Values estimated by a neural network (not calculations).

Mg2In4Ga (P1) by ML-DFT-r2SCAN -> energy of formation 0.0 eV per atom
amorphous B–H (54 at.% B and 46 at.% H, 1.885 g/cm3) by ML-r2SCAN+rVV10 (remark: a learned potential made the glass) -> Young's modulus 178 GPa
C9H18B10 (P-1) by ML-r2SCAN+rVV10 -> mean electron mass 11 electron masses
Pt(111) [Fm-3m] on top of AgInS2(103) [I-42d] by ML-r2SCAN+rVV10 with HSE06 band edges (remark: this method failed a lab check) -> electron barrier 0.4 eV
monoclinic Ra3SiBi2As2O14 (P21) by ML-DFT-r2SCAN -> energy of formation -2.1 eV per atom
Ca3Mn4Ge4 (I-43m), (110) surface by ML-DFT-r2SCAN -> surface energy 1.1 J/m²
tetragonal Li8GeO6 (I4mm), substitutional N on the Ge site by ML-DFT-HSE06 (remark: further charges may be stable) -> transition level above valence band (+1/0) 2.3 eV
hexagonal Ba3CaNa2O9 (P63mc), Ba–Ca exchange defect, charge: 0 by ML-DFT-r2SCAN -> energy to exchange two nearby atoms 1.8 eV
rhombohedral Sr6Mg20In3 (R-3m) by ML-DFT-r2SCAN -> shear modulus 22 GPa
amorphous Zn54W23S23 oxide by ML-DFT-r2SCAN (remark: a learned potential made the glass) -> static dielectric constant 9
amorphous Co91Hf9 oxide by ML-r2SCAN with HSE06's shift (remark: a learned potential made the glass; this method failed a lab check) -> predicted Tauc gap 3.7 eV
trigonal HfMgZrN2 (P3m1), (0001) facet by ML-DFT-r2SCAN -> work function 4.0 eV
BaHBr(101) [P4/nmm]/SnO2(100) [P42/mnm] heterojunction by ML-r2SCAN+rVV10 with HSE06 band edges -> valence offset (film less substrate) 1.8 eV
hexagonal SrNiAs (P63/mmc), (0001) facet by ML-r2SCAN+rVV10 -> work function 1.9 eV
orthorhombic Ca3Zn (Cmcm), Ca–Zn exchange defect, charge: 0 by ML-DFT-r2SCAN -> energy to exchange two nearby atoms 1.5 eV
monoclinic Rb5Y2Si4O13F (P21/m), missing F atom by ML-r2SCAN with HSE06 band edges (remark: further charges may be stable) -> transition level above valence band (0/-1) 5.6 eV
Rh (Fm-3m), dilute Mo solute by ML-DFT-r2SCAN -> heat of solution from its element -1.0 eV
tetragonal CuAlNi2P4 (I-42m) by ML-HSE06+D3 -> predicted band gap 0.0 eV
monoclinic La2O3 (P21/m), (001) facet, from the bulk band edges by ML-DFT-HSE06 -> ionization potential 6.1 eV
trigonal CsNi6Zn4 (P-3m1) by ML-r2SCAN+rVV10 -> bulk modulus 55 GPa
Cu2BeSiSe4 (I-42m) by ML-r2SCAN+rVV10 (remark: without LO-TO splitting) -> top optical phonon 512 cm⁻¹
rhombohedral CoNiCu3 (R3m), (11-20) facet by ML-RPBE -> adsorption energy of C by RPBE 2.5 eV
tetragonal CaScCd4Ir2Pd2 (P4/nmm) by ML-r2SCAN+rVV10 -> predicted band gap 0.0 eV
RbNiF3 (Pm-3m), at 300 K by ML-r2SCAN+U -> isotopically pure lattice thermal conductivity 5 W/(m K)